Estimated by a model fitted to DFT

formula, symmetry, system, theory, remark, result
Ga2O3, -, "Sr on interstitial sites, q = +2, β-phase", estimated r2SCAN, -, hopping barrier for long-range diffusion 0.82 eV
A-La2O3, -, S_O-H_i pair, ML-estimated HSE06, shallow levels aren't counted, +7/+5 ionization level above the VBM 0.96 eV
HfZrO4, Pc, "K-on-Zr substitution next to one La atom in place of a host Hf atom, an ordered alloy", ML-HSE06, -, binding energy (positive if they attract) (between neutral defects) 0.73 eV
3C-SiC, -, Ba on the Si sublattice paired with C substituting for Si at nearest-neighbour distance, estimated HSE06, -, binding energy (positive if they attract) (between neutral defects) 1.42 eV
zinc-blende GaSb, -, first-neighbour pair formed by the Sr-on-Ga substitution and the Re_Ga substitutional defect, ML-predicted HSE06, -, binding energy (positive if they attract) (Re_Ga(0) + Sr_Ga(-1) → Re_Ga–Sr_Ga(-1)) 0.14 eV
BN, F-43m, "diffusing Cr interstitials carrying total charge +1, zinc-blende", estimated r2SCAN, -, migration barrier 1.81 eV
anatase TiO2, -, complex of a gallium atom occupying a titanium site and interstitial lithium, ML-predicted HSE06, -, equilibrium binding energy at mid-gap 0.26 eV
Si3N4, P63/m, "I on the N site paired with a N vacancy [+3], β-phase", ML-HSE06, -, migration barrier 5.01 eV
α-Al2O3, -, Ba on Al's site next to Fe on Al's site, estimated HSE06, -, association energy for Ba_Al(+1) + Fe_Al(+2) → Ba_Al–Fe_Al(+3) 0 eV
zinc-blende ZnS, -, complex of a W atom occupying a Zn site and Y replacing a Zn atom, estimated HSE06, -, fixed-charge binding energy for W_Zn(-2) + Y_Zn(+1) → W_Zn–Y_Zn(-1) 1.04 eV
rock-salt MgO, -, complex of one Be atom in an interstitial position and Fe substituting for Mg at nearest-neighbour separation, estimated HSE06, -, charge-neutral pair binding energy 1.26 eV
α-Ge, -, Ni_Ge substitution beside substitutional Ga on the Ge sublattice, estimated HSE06, shallow levels aren't counted, position of the 0/-1 level above the VBM 0.07 eV
cubic Sc2O3, Ia-3, Zr on Sc's site next to interstitial N, estimated HSE06, shallow levels aren't counted, depth of the +3/+2 level below the CBM 4.16 eV
cassiterite (SnO2), -, Re on Sn's site next to Ti on Sn's site, estimated HSE06, -, binding energy (attraction positive) for Re_Sn(+2) + Ti_Sn(0) → Re_Sn–Ti_Sn(+2) 0.26 eV
2H-WS2, P63/mmc, nearest-neighbor pair of Si replacing a W atom and N at a S site, ML-predicted HSE06, shallow levels aren't counted, thermodynamic charge transition level (0/-1) from the valence band 0.22 eV
wurtzite AlN, -, Sb-on-Al substitution paired with Ti occupying one Al site at nearest-neighbour distance, surrogate HSE06, -, binding energy when E_F lies at the conduction band's bottom 0.4 eV